# A fitted model's guesses for materials that may not exist

With ML-r2SCAN+rVV10 with HSE06 band edges, we obtain for interstitial B in CdSe in I432 (in the growth that favours it most) (remark: further charges may be stable) an E_form (EF at midgap) of 2.72 eV.
Calculations on FeRh₂Sc₃ in P3̄m1, No. 164 with ML-DFT (r2SCAN) yield a predicted energy gap of 0.00 eV.
With an ML model of the study of adsorption in HSE06 (starting from r2SCAN's structures), we obtain for the (100) face of Bi₈Rh₅ in P2/m, No. 10 a CO adsorption energy (HSE06) of -1.37 eV.
With ML-HSE06 on a learned potential's paths, we obtain for oxygen vacancy hopping in LiO₆PaU in P321, No. 150 (ion charge: -2, path: the easiest) a migration barrier of 0.56 eV.
With ML-r2SCAN+rVV10, we obtain for amorphous Nb45Fe39Ti16 oxide (remark: a learned potential made the glass) a dens. of 4.57 g/cm³.
With ML-hybrid DFT (HSE06), we obtain for O₈P₂ScV in C2/m, No. 12 an electronic part of the relative permittivity (εel) of 3.23.
With ML-DFT (r2SCAN), we obtain for a neutral O vacancy in BiIn5(BO3)6 in P-3 (O-rich) an energy of formation of 5.40 eV.
Calculations on the gallium–molybdenum anti-site defect pair in GaMoO₆Sr₂ in P2₁/c, No. 14 (charge: 0) with ML-r2SCAN+U yield a ΔE for site exchange of a nearby atom pair of 0.37 eV.
With ML-r2SCAN+rVV10 with HSE06 band edges, we obtain for the cubic PbS (100)/t-ZrO₂ (001) heterojunction a band offset VBM(PbS) − VBM(ZrO₂) of 3.66 eV.
With ML-r2SCAN+rVV10 with HSE06 band edges, we obtain for substitutional silicon on the aluminum site in Al₂S₂Se in Cc, No. 9 (remark: further charges may be stable) a (+/0) defect level above the top of the valence band of 2.33 eV.
Calculations on the junction between Al₀.₅Ga₀.₅As₀.₆₂₅Sb₀.₃₇₅ and Al₀.₇₅Ga₀.₂₅As₀.₆₈₇₅Sb₀.₃₁₂₅ on GaAs(001) with ML-HSE06+SOC (remark: this method failed a lab check) yield a band offset VBM(Al₀.₅Ga₀.₅As₀.₆₂₅Sb₀.₃₇₅) − VBM(Al₀.₇₅Ga₀.₂₅As₀.₆₈₇₅Sb₀.₃₁₂₅) of 0.19 eV.
With ML-DFT (r2SCAN), we obtain for La₇NiPt₄ in Cm, No. 8 an incompressibility of 54 GPa.